Estimates from a network trained on simulations for materials that may not exist (not simulated directly).

LaMg(111) [Pm-3m]/CuS(0001) [P6_3/mmc] by ML-r2SCAN+rVV10 → contact potential -1.68 eV